Machine-learning estimates, not calculations

ML-r²SCAN+rVV10 predicts that rhombohedral NiS(11$\bar{2}$0) deposited on trigonal HfS$_2$(0001) (remark: this method failed a lab check: work of separation) has an ideal work of separation (W$_{sep}$) of 0.3 J m⁻².

ML-r²SCAN+rVV10 predicts that the CuAu(101)/Al-terminated Ti$_3$AlC$_2$(0001) interface (remark: this method has passed no lab check, and failed one on pairs that react) has a separation work of 2.9 J m⁻².

ML-r²SCAN+rVV10 gives tetragonal CoSn$_2$(110) deposited on TiSi$_2$(001) [Cmcm] an ideal work of separation (W$_{sep}$) of 2 J m⁻².

ML-r²SCAN+rVV10 gives 1T'-MoTe$_2$(001) deposited on hexagonal CdS(10$\bar{1}$0) (remark: this method failed a lab check: work of separation) an ideal work of separation (W$_{sep}$) of 0.3 J m⁻².